Rough figures, taken from calculations and perturbed at random

With approximate DFT (r2SCAN), we obtain for interstitial P diffusion in 4H-carborundum [P6_3mc] (triply positive) an E_mig within the (0 0 1) plane of 1.56 eV.

With approximate DFT (r2SCAN), we obtain for Ta migration by the interstitial mechanism in GaP [F-43m] (zinc-blende, charge 0, unpaired electrons: 1) (remark: The search reached its limit of time before it had tried every likely hop, so a lower path is likelier than usual; If the spin changes on the way, to 3 unpaired electrons, the barrier in r2SCAN could be as low as 1.66 eV; If the spin changes on the way, to 3 unpaired electrons, the barrier in HSE06 could be as low as 1.70 eV) a barrier to long-range migration in three dimensions of 2.06 eV.

Calculations on interstitial K diffusion in wurtzite zinc monoxide [P6_3mc] (singly positive) with approximate hybrid DFT (HSE06) yield an E_mig within the (0 0 1) plane of 0.32 eV.

With approximate DFT (r2SCAN), we obtain for interstitial Pt diffusion in tetragonal tin(II) oxide [P4/nmm] (net charge 0) an E_mig within the (0 0 1) plane of 0.1 eV.

Calculations on interstitial Ti diffusion in wurtzite aluminium nitride [P6_3mc] (doubly positive, unpaired electrons: 2) with approximate DFT (r2SCAN) (remark: r2SCAN's barrier changed by +0.32 eV from the smaller supercell to the larger, so it may not be converged in the cell's size; The lowest form's or the saddle's largest moves, in the smaller cell and then in HSE06, add up to over 0.8 Å, so HSE06's value is less sure) yield an E_mig within the (0 0 1) plane of 2.49 eV.

Calculations on interstitial N diffusion in bulk 2H-moly disulfide [P6_3/mmc] (singly negative) with approximate hybrid DFT (HSE06) yield an E_mig within the (0 0 1) plane of 2.16 eV.

With approximate DFT (r2SCAN), we obtain for interstitial Pt diffusion in anatase titanium(IV) oxide [I4_1/amd] (doubly positive) a barrier to long-range migration in three dimensions of 1.58 eV.

With approximate DFT (r2SCAN), we obtain for diffusion of the S_O-V_O complex in α-quartz germanium(IV) oxide [P3_121] (doubly positive) a migration barrier along [0 0 1] of 3.01 eV.

Calculations on Br migration by the interstitial mechanism in BN [F-43m] (zinc-blende, charge -1) with approximate DFT (r2SCAN) yield a barrier to long-range migration in three dimensions of 3.96 eV.

With approximate DFT (r2SCAN), we obtain for diffusion of the Sc_Ca-V_Ca complex in fluorite-type calcium difluoride [Fm-3m] (singly negative) a barrier to long-range migration in three dimensions of 2.74 eV.

With approximate DFT (r2SCAN), we obtain for diffusion of the Cl_O-V_O complex in bixbyite scandium sesquioxide [Ia-3] (singly positive) (remark: At the lowest form or the saddle a carrier is only weakly bound, and spreads over much of the supercell) a barrier to long-range migration in three dimensions of 2.73 eV.

Calculations on interstitial W diffusion in θ-aluminum(III) oxide [C2/m] (doubly positive, unpaired electrons: 2) with approximate DFT (r2SCAN) yield a migration barrier along [0 1 0] of 0.96 eV.